Estimated by a model fitted to DFT

Crystal	Space group	Case	Theory	Result
4H-SiC	-	Ag at the C position complexed with Ge at the Si position	ML-estimated DFT-HSE06	binding energy (positive if they attract) (between neutral defects) 0.2 eV
HfO2	Pca21	Cu on Hf's site next to W on Hf's site	ML-DFT-HSE06	binding energy (positive if they attract) (Cu_Hf(-3) + W_Hf(+2) → Cu_Hf–W_Hf(-1)) 1.59 eV
theta-Al2O3	-	As at the O position complexed with C at the Al position	ML-predicted DFT-HSE06	binding energy (positive if they attract) (As_O(-1) + C_Al(+1) → As_O–C_Al(0)) 3.21 eV
GaN	-	Si at the Ga position complexed with interstitial K	ML-estimated DFT-HSE06	binding energy (positive if they attract) (Si_Ga(+1) + K_i(+1) → Si_Ga–K_i(+2)) -0.46 eV
2H-WS2	P63/mmc	Y on W's site next to interstitial O	estimated DFT-HSE06	binding energy (positive if they attract) (between neutral defects) 0.87 eV
tetragonal SrTiO3	-	Fe at the Sr position complexed with Ge at the Ti position	ML-estimated DFT-HSE06	binding energy (positive if they attract) (Fe_Sr(-1) + Ge_Ti(0) → Fe_Sr–Ge_Ti(-1)) -0.09 eV
HfZrO4	Pc	B on Zr's site next to W on Hf's site, an ordered alloy	ML-estimated DFT-HSE06	binding energy (positive if they attract) (B_Zr(-1) + W_Hf(0) → B_Zr–W_Hf(-1)) 0.29 eV
alpha-quartz GeO2	-	Sc at the Ge position complexed with the Ge vacancy	surrogate DFT-HSE06	binding energy (positive if they attract) (Sc_Ge(-1) + v_Ge(-2) → Sc_Ge–v_Ge(-3)) 0.05 eV
zinc-blende SiGe	F-43m	Na at the Ge position complexed with P at the Si position, chemically ordered alloy	ML-estimated DFT-HSE06	binding energy (positive if they attract) (Fermi level at mid-gap) 1.28 eV
AlN	-	Zn at the Al position complexed with interstitial Be	estimated DFT-HSE06	binding energy (positive if they attract) (Zn_Al(-1) + Be_i(+2) → Zn_Al–Be_i(+1)) 1.76 eV
InP	-	O at the P position complexed with Sc at the In position	ML-estimated DFT-HSE06	binding energy (positive if they attract) (O_P(+1) + Sc_In(0) → O_P–Sc_In(+1)) 0.41 eV
ZnTe	-	Se at the Te position complexed with interstitial Cr	estimated DFT-HSE06	binding energy (positive if they attract) (Se_Te(0) + Cr_i(+1) → Se_Te–Cr_i(+1)) 0.18 eV
C	Fd-3m	B on C's site next to interstitial F	ML-estimated DFT-HSE06	binding energy (positive if they attract) (between neutral defects) 0.28 eV
rhombohedral LaAlO3	-	Al vacancy complexed with interstitial Be	ML-DFT-HSE06	binding energy (positive if they attract) (v_Al(+1) + Be_i(+2) → v_Al–Be_i(+3)) 1.65 eV
Si	-	Ag at a substitutional site complexed with Ga at a substitutional site	ML-DFT-HSE06	binding energy (positive if they attract) (Fermi level at mid-gap) 0.76 eV
c-BN	-	C at the N position complexed with Ti at the B position	ML-DFT-HSE06	binding energy (positive if they attract) (C_N(-1) + Ti_B(+1) → C_N–Ti_B(0)) 1.04 eV
α-quartz SiO2	P3_221	Fe at the Si position complexed with interstitial N	surrogate DFT-HSE06	binding energy (positive if they attract) (Fermi level at mid-gap) 0.77 eV
sinoite (Si2N2O)	-	Mg at the Si position complexed with Se at the N position	ML-predicted DFT-HSE06	binding energy (positive if they attract) (Mg_Si(-2) + Se_N(-1) → Mg_Si–Se_N(-3)) -0.56 eV
β-Si3N4	-	Ga at the Si position complexed with Ge at the Si position	ML-DFT-HSE06	binding energy (positive if they attract) (Ga_Si(-1) + Ge_Si(0) → Ga_Si–Ge_Si(-1)) -0.06 eV
Ge	-	C at a substitutional site complexed with H at a substitutional site	estimated DFT-HSE06	binding energy (positive if they attract) (between neutral defects) -0.35 eV
zinc-blende ZnS	-	Al at the Zn position complexed with C at the Zn position	ML-predicted DFT-HSE06	binding energy (positive if they attract) (Fermi level at the valence band's top) -0.6 eV
HfSiO4	I41/amd	Be on Si's site next to In on Si's site	estimated DFT-HSE06	binding energy (positive if they attract) (Be_Si(0) + In_Si(-1) → Be_Si–In_Si(-1)) 0.71 eV
GaAs	-	Si at the As position complexed with W at the Ga position	estimated DFT-HSE06	binding energy (positive if they attract) (Fermi level at the valence band's top) 1.17 eV
beta-Ga2O3	-	Re at the Ga position complexed with interstitial Li	surrogate DFT-HSE06	binding energy (positive if they attract) (between neutral defects) 0.1 eV